Machine-learning estimates, not calculations

crystal & case & theory & remark & result \\
\hline
4H-SiC & first-neighbour pair formed by I substituting for C and the F_C substitutional defect & ML-predicted HSE06 & shallow levels aren't counted & transition level above valence band (+3/+2) 1.47 eV \\
ZB GaAs & As on the Ga site paired with a vacancy on the As site & ML-HSE06 & shallow levels aren't counted & ε(+1/0) − E_V 0.9 eV \\